Output of a DFT surrogate for real and hypothetical materials (not first-principles results):

Formula & Symmetry & Method & Remark & Result \\
\hline
Al2Sn2S5 & C2/m, #12 & ML-r²SCAN+rVV10 & without LO-TO splitting & highest Γ-point phonon frequency 481 cm⁻¹ \\
K2SbAsS4(0 0 1) slab & Pc, #7 & ML-r2SCAN & - & γ_surf 0.18 J m-2 \\